A fitted model's guesses for real and hypothetical materials

With ML-r²SCAN, we obtain for Ti with As in solid solution (600 K) a free energy of segregation to grain boundaries of -0.5 eV.
With ML-r²SCAN, we obtain for Mo with Br in solid solution (550 K) a free energy of segregation to grain boundaries of -1.8 eV.
With ML-r²SCAN, we obtain for C in Pt at 850 K a free energy of segregation to grain boundaries of -0.3 eV.
Calculations on Cu with S in solid solution (750 K) with ML-r²SCAN yield a free energy of segregation to grain boundaries of -0.9 eV.
With ML-r²SCAN, we obtain for Pt with Al in solid solution (450 K) a free energy of segregation to grain boundaries of 0.0 eV.
Calculations on Tl in Ru at 900 K with ML-r²SCAN yield a free energy of segregation to grain boundaries of -0.9 eV.
Calculations on Al with Pd in solid solution (400 K) with ML-r²SCAN yield a free energy of segregation to grain boundaries of -0.4 eV.
Calculations on Pd with Re in solid solution (700 K) with ML-r²SCAN yield a free energy of segregation to grain boundaries of -0.2 eV.